Machine-learning estimates for materials that may not exist (not simulated directly):

With ML-r²SCAN, we obtain for the Al(H) alloy at 450 K a ΔG<sub>seg</sub> (bulk → GB) of -0.21 eV.
With ML-r²SCAN+U, we obtain for NaCu3O2 (R-3m) a B<sub>0</sub> of 61 GPa.